Surrogate-model predictions

According to ML-predicted r2SCAN, the -1 state of N_i in ZrO2 in P42/nmc (tetragonal) has a rate-limiting migration barrier of 1.11 eV.
According to ML-predicted r2SCAN, Zr interstitial [+2] in CdTe (zinc-blende) has a long-range migration barrier of 1.27 eV.